Machine-learning estimates for real and hypothetical materials (not first-principles results):

Task: estimate the ML-r2SCAN result for Ir$_3$Mo$_2$Pt$_4$ (space group C2/m).
Answer: modulus of rigidity 155 GPa

Task: estimate the ML-evGW0 result for P2O5 (space group P63/mmc).
Answer: estimated band gap E$_g$ 9.20 eV

Task: estimate the ML-r2SCAN+rVV10 result for a (3 1 0) slab of Ni$_3$O(SO$_4$)$_2$ (space group C2/c).
Answer: VBM depth below vacuum 7.05 eV

Task: estimate the ML-r2SCAN+rVV10 result for MnHBr (space group C2).
Answer: electron band mass 2.37 m_e